Estimates, from a fitted model

For each compound: ML-estimated band gap [electron-volts]; ML-estimated ε_0; ML-estimated volume per atom V₀ [Å³]; ML-estimated high-frequency permittivity
TbIn2.8Al0.2S6, 1.46, 21.0, 22.0, 7.3
GeTeO4, 4.31, 11.1, 14.07, 3.85
Cr1.6S0.4HfO8, 2.26, 10.2, 14.86, 3.95
SrBi2S1.94Se0.06, 0.57, 34.4, 28.9, 11.7
KNb0.36Ta0.64O3, 3.30, 513, 12.87, 4.74
NaIn(BrO3)4, 4.82, 8.3, 15.51, 3.24
SrHgSnSe0.1S3.9, 2.59, 13.1, 25.9, 5.6
Si0.2C0.8, 3.55, 7.6, 8.12, 6.0
Sr8GdGe6S18Cl7, 3.04, 9.7, 25.6, 4.36
Ba0.1Sr0.4TaO3 (space group Pnma), 3.73, 47.4, 13.26, 4.47
Hg3AsO0.6S3.4Cl, 2.40, 18.9, 23.2, 6.3
Ba4Ge0.96Si0.04S6Co0.005, 2.78, 12.7, 27.9, 4.87
Sr0.86TeCd2.14O6, 3.25, 14.8, 13.36, 3.83
Si4H19Cs19Hg7N4O19, 3.00, 8.7, 19.85, 3.19
Rb2AgAsS3.8Se0.2 (space group P-1), 2.04, 8.1, 28.6, 4.22
Sn4InAgS6, 1.26, 41.5, 23.9, 10.8
Li6Sb4Se10S, 1.14, 24.8, 23.5, 9.0
BaMn2Se3, 2.08, 13.4, 26.1, 6.2
HfS1.8Te0.2, 1.11, 27.3, 23.6, 7.8
S0.02Se0.98, 1.93, 11.5, 27.7, 8.6
Ir0.6432Nd0.0268Se2, 0.73, 15.3, 20.1, 14.7
CeOSbS2, 0.97, 42.9, 21.3, 9.3
MgSm2EuO5, 2.63, 20.3, 13.59, 4.21
LaPSe, 0.96, 19.5, 24.5, 10.4
CaCo0.02Cu0.98SF, 3.16, 13.0, 15.47, 4.78
MgW0.92Cr0.08O4, 3.77, 12.5, 10.97, 4.13
Ge0.1Pb0.9S, 0.84, 124, 26.1, 13.8
C2CuN2O2, 2.26, 4.63, 13.24, 3.32
Zn0.3Hg0.7Te, 0.28, 16.7, 31.9, 11.2
ZnHg3(SeF2)2, 2.25, 14.6, 18.92, 4.73
MgCd3Se4 (space group P63mc), 2.30, 8.7, 27.5, 5.5
Pb0.8Sr0.2ClF, 4.85, 28.6, 20.4, 3.95